Machine-learning estimates, not calculations

Calculations on Ca(111) in contact with orthorhombic perovskite-type YAlO3(001) with surrogate r2SCAN+rVV10 (remark: this method failed a lab check: a work of adhesion's change between two substrates) yield a work of interfacial separation per unit area of 1.15 J/m2. Calculations on K2HgO2(001) (I4/mmm) deposited on HfO2(001) (P4_2/nmc) with surrogate r2SCAN+rVV10 yield an interface separation energy of 0.32 J/m2. Calculations on RuAl(110) on NbN(110) (rock salt structure) with surrogate r2SCAN+rVV10 (remark: this method has passed no lab check, and failed one on pairs that react) yield a work of interfacial separation per unit area of 3.83 J/m2. Calculations on P42/mnm IrO2(101) on Pm-3m YbIn(111) with surrogate r2SCAN+rVV10 yield an interface separation energy of 3.36 J/m2. With surrogate r2SCAN+rVV10, we obtain for FePt(100) (P4/mmm) deposited on Ru2Si(100) (Pnma) an interface separation energy of 5.2 J/m2. Calculations on Pt2Ge(10-11) (P-62m) deposited on AgBr(110) (Fm-3m) with surrogate r2SCAN+rVV10 (remark: this method failed a lab check: work of separation) yield an interface separation energy of 1.17 J/m2. Calculations on HfRu(111) (Pm-3m) deposited on HfTe5(010) (Cmcm) with surrogate r2SCAN+rVV10 yield an interface separation energy of 2.1 J/m2. Calculations on P4/mmm TaRu(101) on Cc Cu2SnS3(010) with surrogate r2SCAN+rVV10 (remark: this method failed a lab check: work of separation) yield an interface separation energy of 2.93 J/m2.